| compound | space group | system | theory | remark | result |
|---|---|---|---|---|---|
| YPt2 on O-terminated diamond(001) | - | - | ML-r²SCAN with HSE06 band edges | this method failed a lab check | Ec − EF at the interface 4.16 eV |
| SiGe (87.5% Ge)/AlPSb (43.75% Sb) heterojunction on GaAs0.875Sb0.125(001) | - | - | ML-HSE06 + spin-orbit coupling | this method failed a lab check | valence band offset (Si0.125Ge0.875 relative to AlP0.5625Sb0.4375) 0.68 eV |
| Ba2PbO4(001) [I4/mmm] on a Ba3As2O8(01-12) [R-3m] substrate | - | - | ML-r²SCAN+rVV10 | this method failed a lab check | interfacial work of separation 0.69 J/m² |
| PbGe4O9 (lead tetragermanate) | #150 | (10-10) facet | ML-DFT-r2SCAN | - | ionization potential 7.37 eV |
| O8 Tc2 Tl1 V1 | #25 | - | ML-DFT-HSE06 | - | predicted energy band gap 1.19 eV |
| bilayer AlPTe3 | - | - | ML-r²SCAN+rVV10 | this method failed a lab check | work of adhesion 0.269 J/m² |
| Ti(0001) on MoB2(01−12) (rhombohedral MoB2 structure) | - | - | ML-r²SCAN+rVV10 | this method failed a lab check | interfacial work of separation 5.18 J/m² |
| Ba3 N8 Nb4 Re1 | #166 | - | ML-DFT-r2SCAN | - | formation energy from the elements -0.95 eV per atom |